# Estimates from a network trained on simulations for materials that may not exist (not first-principles results)

Q: What does an ML model of a learned potential give for amorphous 81SiO2–14.3Al2O3–4.8La2O3 (mol%)?
A: The density is 2.65 g/cm³.

Task: estimate the ML-r²SCAN+U+rVV10 result for Cs2LiMnCl6 (space group I4/mmm, no. 139).
Answer: mean electron mass 2.12 electron masses

Q: What does ML-HSE06 + spin-orbit coupling give for the interface of AlAs with AlGaAs (31.25% Al) (substrate: GaAs(001)) (remark: this method failed a lab check)?
A: The hole barrier from the first layer into the second is -0.41 eV.

Q: What does ML-HSE06 give for Mg24HgCa7O32 (space group P4/mmm, no. 123)?
A: The estimated band gap is 3.12 eV.

Q: What does ML-r²SCAN with HSE06 band edges give for a Zr_La center in La2Cu2O2TeS (space group P4mm, no. 99) (remark: further charges may be stable)?
A: The transition level above valence band (0/-1) is 1.81 eV.

Q: What does ML-r2SCAN give for VBPO6 (space group I-4)?
A: The hole mass is 11.9 m_e.

Q: What does ML-r2SCAN give for La14WO24 (space group P321, no. 150)?
A: The estimated band gap is 3.65 eV.

Q: What does ML-r²SCAN+rVV10 give for amorphous Ti79C21 oxide (remark: a learned potential made the glass)?
A: The density is 3.67 g/cm³.

Q: What does ML-HSE06 give for CsKLi2Y2Ho2O8 (space group P-1) (remark: 4f levels left out)?
A: The estimated band gap is 5.42 eV.

Q: What does an ML model of a learned potential give for amorphous Ge38Sb5Te57?
A: The density is 5.56 g/cm³.

Q: What does ML-r²SCAN+rVV10 with HSE06 band edges give for an Al_Mg center in Mg2CdSe3 (space group Cc, no. 9) (in the growth that favours it most) (remark: further charges may be stable)?
A: The formation energy with Fermi level in mid gap is -0.44 eV.

Task: estimate the ML model of a learned potential result for amorphous As16Ge15Se69.
Answer: density 4.04 g/cm³